Estimated by a model fitted to DFT

Q: What does estimated HSE06 give for silver on the silicon site paired with a cobalt atom at an interstitial site in c-Si?
A: The defect-pair binding energy for Ag_Si(0) + Co_i(+1) → Ag_Si–Co_i(+1) is 0.7 eV.

Q: What does ML-predicted HSE06 give for Mo on Ga's site next to S on N's site in wurtzite GaN in P63mc?
A: The pair binding energy for a Fermi level at the conduction band's bottom is 0.51 eV.

Task: estimate the estimated HSE06 result for a nearest-neighbor pair of an extra, interstitial oxygen atom and silver in place of one aluminum atom in α-Al2O3.
Answer: pair binding energy for a Fermi level at the valence band's top 0.41 eV

Task: estimate the ML-predicted HSE06 result for a nearest-neighbor pair of yttrium at a hafnium site and tungsten in place of one hafnium atom in polar orthorhombic HfO2.
Answer: stabilization energy of the pair in W_Hf(+2) + Y_Hf(-1) → W_Hf–Y_Hf(+1) 0.48 eV

Q: What does ML-predicted HSE06 give for a complex of Ba in place of one Al atom and P on the Al site in wurtzite AlN?
A: The binding energy (positive if they attract) (between neutral defects) is 3.34 eV.